Estimated by a model fitted to DFT

| compound | symmetry | case | theory | result |
|---|---|---|---|---|
| hafnium oxide | Pca2_1 | indium substitutional on hafnium adjacent to vanadium at an interstitial site | ML-predicted DFT-HSE06 | pairing energy (In_Hf⁻¹ + vanadium_i⁰ ⇌ (In_Hf–vanadium_i)⁻¹, positive if bound) 0.27 eV |
| monoclinic Ga2O3 | - | nearest-neighbor pair of substitutional Mn on the Ga sublattice and F replacing an O atom | ML-HSE06 | binding energy at E_F = mid-gap 0.1 eV |
| hexagonal La2O3 | - | Ca_La-Ga_La pair | ML-estimated HSE06 | binding energy (positive if they attract) (between neutral defects) 0.34 eV |
| diamond-cubic Ge | Fd-3m | nearest-neighbor pair of Zn replacing a Ge atom and Si in place of one Ge atom | surrogate HSE06 | binding energy of the -2 complex -0.05 eV |
| wurtzite AlN | - | Te substituting for N paired with a Co_i interstitial | estimated HSE06 | binding energy associated with Te_N(+1) + Co_i(0) → Te_N–Co_i(+1) 0.51 eV |
| β-Si3N4 | - | La_Si-Mn_Si complex | ML-predicted HSE06 | energy released by the reaction La_Si(0) + Mn_Si(+1) → La_Si–Mn_Si(+1) 0.68 eV |
| silicon | - | Au on Si's site next to interstitial Co | estimated HSE06 | fixed-charge binding energy for Au_Si(-1) + Co_i(+1) → Au_Si–Co_i(0) 1.04 eV |
| cubic BN | - | In at a B site paired with Lu on the B site | ML-estimated HSE06 | binding energy (positive if they attract) (In_B(0) + Lu_B(0) → In_B–Lu_B(0)) -0.13 eV |
| 2H-WS2 | - | complex of gallium at a tungsten site and a lithium interstitial | surrogate HSE06 | binding energy of the pair in charge state -1 1.05 eV |
| ceria (CeO2) | Fm-3m | F occupying one O site directly beside an extra Ni atom between lattice sites | ML-predicted HSE06 | pair binding energy at total charge +4 -0.33 eV |
| InGaZnO4 | P2/m | Br_O-Cr_i complex, an ordered alloy | ML-HSE06 | fixed-charge binding energy for Br_O(+1) + Cr_i(+3) → Br_O–Cr_i(+4) -1.15 eV |
| α-quartz SiO2 | - | substitutional Be on the Si site and an interstitial O atom side by side | ML-HSE06 | binding energy (positive if they attract) (Be_Si(0) + O_i(+1) → Be_Si–O_i(+1)) 2.81 eV |